Estimated by a model fitted to DFT

Within estimated r²SCAN+rVV10, P-31m Ta2N(0001) on P-3m1 SrZn2P2(0001) (remark: this method failed a lab check: work of separation) is found to have a work of separation W_sep of 2.7 J/m^2.
a MgB2(10-11) (P6/mmm)/PdAs2(110) (Pa-3) junction was studied in estimated r²SCAN+rVV10, where its work of separation W_sep equals 1.9 J/m^2.
a Pd4S(110) (P-42_1c)/GeSe(001) (Pnma) junction was studied in estimated r²SCAN+rVV10 (remark: this method failed a lab check: work of separation), where its work of separation W_sep equals 1.6 J/m^2.
a V(111) (Im-3m)/HfO2(111) (Fm-3m) junction was studied in estimated r²SCAN+rVV10 (remark: this method failed a lab check: work of separation), where its work of separation W_sep equals 2.1 J/m^2.
Within estimated r²SCAN+rVV10, a CoAl(110) (Pm-3m)/Ir(100) (Fm-3m) junction is found to have a work of separation W_sep of 5.5 J/m^2.
Within estimated r²SCAN+rVV10, a ZrC(100) (Fm-3m)/GeO2(100) (P4_2/mnm) junction (remark: this method failed a lab check: work of separation) is found to have a work of separation W_sep of 1.1 J/m^2.
a PtGe2(110) (Pnnm)/Ni3Se2(10-11) (R32) junction was studied in estimated r²SCAN+rVV10, where its work of separation W_sep equals 1.3 J/m^2.
Within estimated r²SCAN+rVV10, a Tl(0001) (P6_3/mmc)/K2PtS2(001) (Immm) junction (remark: this method failed a lab check: work of separation) is found to have a work of separation W_sep of 0.4 J/m^2.